ML-r²SCAN+rVV10 gives the C2H4O2SeS (001) surface (Pc) a surface energy of 0.19 J m-2.
ML-r²SCAN gives Tl3InSb2O8 (C2/m) a formation enthalpy of -1.36 eV per atom.
ML-r²SCAN predicts that RaO_x-inserted amorphous SiO2/HfO2 at a cation dose of 3.6×10¹⁴ cm⁻² (remark: a learned potential made the glass; this method failed a lab check; the HfO2 is largely crystalline) has a threshold-voltage change (ΔVTH) of -1.120 V.
ML-r²SCAN gives amorphous Si0.6Mg0.35Ti0.05O1.437N0.142 (remark: a learned potential made the glass) a formation energy of -2.75 eV per atom.
ML-r²SCAN gives Ru3Co3ScP4 (P-6m2) a shear modulus of 112 GPa.
ML-r²SCAN+U predicts that LiCO2 (I41/amd) has an estimated Eg of 3.58 eV.
ML-r²SCAN+rVV10 predicts that P41212 Ti5Si4(001) on Im-3m Ta(100) (remark: this method failed a lab check) has a separation work of 4.42 J m-2.
ML-r²SCAN gives AgZr in contact with amorphous hafnium oxide (remark: a learned potential made the glass; this method failed a lab check) an EWF of 3.58 eV.